Estimates, from a fitted model

ML-estimated Debye temperature [K]
Ir<sub>0.75</sub>Os<sub>0.25</sub>O<sub>2</sub>: 424
FeBAsO<sub>0.96</sub>F<sub>0.04</sub>: 403
EuBe3Ni5As9: 337
VCu<sub>7</sub>: 333
LiPd<sub>2</sub>P: 249
BaCu<sub>4</sub>Sb: 232
Ga<sub>0.94</sub>Al<sub>0.06</sub>As: 342
TaNCo<sub>2</sub>: 404